# Surrogate-model predictions for known or invented materials (not simulated directly)

| Crystal | Space group | Case | Method | Result |
|---|---|---|---|---|
| FrEuI₃ | Cmcm, orthorhombic | (001)-oriented surface, from the bulk band edges | ML-hybrid DFT (HSE06) | ionization energy 4.91 eV |
| Cs₂GeF₆(111)/trigonal La₂O₃(0001) junction | - | - | ML-r²SCAN+rVV10 with HSE06 band edges | valence offset (film less substrate) -4.20 eV |